Importantly, the ML-estimated longitudinal velocity of O$_{7}$PtSr$_{5}$ is 5314 m/s.